# Output of a DFT surrogate for known or invented materials

crystal  symmetry  system  theory  remark  result
In2AlSb3  I-4m2  point defect Sn_In, under the most favorable growth conditions for the defect  ML-r²SCAN+rVV10 with HSE06 band edges  further charges may be stable  energy of defect formation with the Fermi level at the gap centre 0.28 eV
NdHfSiGe4  Imma  -  ML-r2SCAN meta-GGA  -  plasma frequency ωp 3.95 eV
Ti2Ni3AgAu5  P3m1  (10-10) face  ML-r2SCAN meta-GGA  -  WF 4.77 eV
ZrSc2Si6Pt3  Cmcm  -  ML-r2SCAN meta-GGA  -  predicted band-gap energy 0.00 eV
strontium hydroxide  P-3m1  -  ML-HSE06 hybrid DFT  -  ion-clamped dielectric constant 2.48
melt-quenched amorphous AgSiTeSe (atomic ratio Ag:Si:Te:Se = 17:40:33:10)  -  -  ML-r²SCAN with HSE06's shift  a learned potential made the glass; this method failed a lab check  predicted optical gap E_opt from Tauc extrapolation 0.71 eV
monolayer WSSe (Se side down) on In(001)  -  -  ML-r²SCAN+rVV10  -  unrelaxed interfacial cleavage energy 0.38 J m-2
I-42d CuBS2(110) on Fd-3m Ge(110), fit 2  -  -  ML-r²SCAN+rVV10  this method failed a lab check  work of separation W_sep 0.73 J m-2